Compound, Space group, System, Theory, Remark, Result
stack with a mixed oxide of magnesium (50%) and thulium (50%) between amorphous SiO₂ and amorphous HfO₂ at a coverage of 3.6×10¹⁴ cations/cm², -, -, ML-r2SCAN meta-GGA, a learned potential made the glass; this method failed a lab check; the HfO2 is largely crystalline, threshold voltage shift -0.286 V
P6/mmm YCu5(0001) on C2/m AlNbO4(001), -, -, ML-r2SCAN+rVV10 with HSE06 band edges, this method failed a lab check, n-type Schottky barrier height 0.46 eV
"non-crystalline Fe–Si–P (68 at.% Fe, 18 at.% Si and 14 at.% P)", -, -, ML-r2SCAN meta-GGA, a learned potential made the glass; the modulus is about 15% above a fully relaxed glass's, elastic modulus 160 GPa
Y₄TiGe₃O₁₄, "R-3m, #166", -, ML-HSE06 hybrid DFT, -, high-frequency dielectric constant 4.15
MgCa₃Se₄, "P-43m, #215", "magnesium diffusing interstitially, ion charge: 2, path: the easiest", ML-HSE06 on a learned potential's paths, -, activation barrier for hopping 0.66 eV
1L-WSSe (Se side down)/Ta (111), -, -, ML-r2SCAN+rVV10 with HSE06 band edges, this method failed a lab check, n-type Schottky barrier height 0.70 eV
SiGe (Ge content 28.125%)–SiGe (Ge content 75%) heterointerface (substrate: InAs₀.₈₇₅Sb₀.₁₂₅(110)), -, -, ML-HSE06 + spin-orbit coupling, this method failed a lab check, valence band step from Si₀.₂₅Ge₀.₇₅ to Si₀.₇₁₈₇₅Ge₀.₂₈₁₂₅ -0.21 eV
"Ga–Te–S glass (17 at.% Ga, 53 at.% Te and 30 at.% S)", -, -, ML-r2SCAN+D3, a learned potential made the glass, formation energy per atom (ΔE_f) -0.20 eV/atom
Ca6Y6NpCo2Ni8, I-43m, -, ML-r2SCAN meta-GGA, -, estimated energy band gap 0.00 eV
Zr₆Ga₃Ge₃Sb₈Ir₃Pd₁₁, "P-42₁m, #113", -, ML-HSE06 hybrid DFT, -, estimated energy band gap 0.00 eV
ScSi, "Cmcm, #63", (010) slab, ML-r2SCAN+rVV10, -, work function Φ 2.59 eV
Sc₃NiPd₂, "P4/mmm, #123", "V_Ni⁰, under nickel-rich conditions", ML-r2SCAN meta-GGA, -, E_form 1.24 eV